A fitted model's guesses

crystal	symmetry	theory	average longitudinal optical (LO) phonon energy [meV]
monoclinic CHKN4O	#14	ML-r2SCAN	34.7
hexagonal LaZnP8	#173	ML-r2SCAN	20.8
tetragonal Ag5(PO4)S	#129	ML-r2SCAN	26.9
monoclinic Ga2Te3	#9	ML-r²SCAN+rVV10 and r²SCAN	19.5
cubic Cs10Be4Si4O17	#215	ML-r2SCAN	34.9
monoclinic NdAu3O6	#12	ML-r2SCAN	39.6
monoclinic Na3In2GaO6	#12	ML-r2SCAN	66.4
monoclinic InAl2Te3	#12	ML-r²SCAN+rVV10 and r²SCAN	26.1
BaSnNF	R3m	ML-r2SCAN	42.1
CdSe	Pnma	ML-r²SCAN+rVV10 and r²SCAN	18.2
orthorhombic LaWN3	#40	ML-r2SCAN	62.9
orthorhombic BaNd2Te4	#62	ML-r2SCAN	17.5
tetragonal La2Ge2O5S2	#139	ML-r2SCAN	54.2
monoclinic HgSr2Se3	#9	ML-r²SCAN+rVV10 and r²SCAN	17.9
hexagonal LaYMgSe4	#174	ML-r2SCAN	25.7
orthorhombic BaB2SeS3	#72	ML-r2SCAN	25.3
orthorhombic FeInON	#38	ML-r2SCAN	56.5
monoclinic PbIn2F8	#12	ML-r2SCAN	40.2
rhombohedral CaIn2SnO6	#146	ML-r2SCAN	68.3
monoclinic YNbO4	#12	ML-r2SCAN	73.8
trigonal TiMo3Se4S4	#156	ML-r²SCAN+rVV10 and r²SCAN	36.5
cubic Cs2AgSbBr6	#225	ML-r²SCAN+rVV10 and r²SCAN	18.9
hexagonal InScO3	#194	ML-r2SCAN	70.3
Al12Sn2Sb9As7	I-42m	ML-r²SCAN+rVV10 and r²SCAN	34.9